Surrogate-model predictions (not calculations):

We ran ML-DFT (r2SCAN) on WCu8 (space group I4/mmm) and found that its lowest plasma frequency is 3.86 eV.

When Y4RhAl3 (space group Pmm2) is calculated with ML-DFT (r2SCAN), the lowest plasma frequency is 1.56 eV.

We ran ML-DFT (r2SCAN) on Sc10Ag2Au3N5 (space group R-3m) and found that its lowest plasma frequency is 1.67 eV.

We ran ML-DFT (r2SCAN) on CoPt4Li intermetallic (space group P4/mmm) and found that its lowest plasma frequency is 4.10 eV.

We ran ML-DFT (r2SCAN) on WFe4Ta3 intermetallic (space group I4/mmm) and found that its lowest plasma frequency is 3.44 eV.

We ran ML-DFT (r2SCAN) on Fe6IrGe (iron iridium germanide) (space group P4/mmm) and found that its lowest plasma frequency is 4.87 eV.

When Sc8C3O4N (space group R-3m) is calculated with ML-DFT (r2SCAN), the lowest plasma frequency is 3.54 eV.

When LiMg5In4 intermetallic (space group P-1) is calculated with ML-DFT (r2SCAN), the lowest plasma frequency is 6.41 eV.

When MnAu6Al intermetallic (space group Fmmm) is calculated with ML-DFT (r2SCAN), the lowest plasma frequency is 5.78 eV.

We ran ML-DFT (r2SCAN) on Sr2Co3RuGe4 (space group P-4m2) and found that its lowest plasma frequency is 2.37 eV.

When Ag2Zn8In (space group C2/m) is calculated with ML-DFT (r2SCAN), the lowest plasma frequency is 6.90 eV.

When AgPt6Zn5 intermetallic (space group Cmmm) is calculated with ML-DFT (r2SCAN), the lowest plasma frequency is 6.12 eV.

When LaIrZnAl intermetallic (space group R3m) is calculated with ML-DFT (r2SCAN), the lowest plasma frequency is 2.82 eV.

We ran ML-DFT (r2SCAN) on Mo4VCr6 intermetallic (space group Cmmm) and found that its lowest plasma frequency is 4.55 eV.

When Zn4NiBi intermetallic (space group Immm) is calculated with ML-DFT (r2SCAN), the lowest plasma frequency is 4.26 eV.

When HoTiPd2Ga2 intermetallic (space group P-3m1) is calculated with ML-DFT (r2SCAN), the lowest plasma frequency is 3.56 eV.

When CaPdCoSi2 (calcium palladium cobalt silicide) (space group R-3) is calculated with ML-DFT (r2SCAN), the lowest plasma frequency is 3.13 eV.

When KAg3Ni4 intermetallic (space group P4/mmm) is calculated with ML-DFT (r2SCAN), the lowest plasma frequency is 3.08 eV.

When Ti6S5Pt (space group Immm) is calculated with ML-DFT (r2SCAN), the lowest plasma frequency is 2.02 eV.

When Cr4Si4Ir15Pd5 (space group P2_1) is calculated with ML-DFT (r2SCAN), the lowest plasma frequency is 1.45 eV.

When W2NiAl3 intermetallic (space group R-3m) is calculated with ML-DFT (r2SCAN), the lowest plasma frequency is 3.36 eV.

We ran ML-DFT (r2SCAN) on HfAu9Sn2 intermetallic (space group P-3) and found that its lowest plasma frequency is 3.55 eV.

When HfCu9Y2 (space group P31m) is calculated with ML-DFT (r2SCAN), the lowest plasma frequency is 2.80 eV.

When MnRh4CuAl2 intermetallic (space group P4/mmm) is calculated with ML-DFT (r2SCAN), the lowest plasma frequency is 3.89 eV.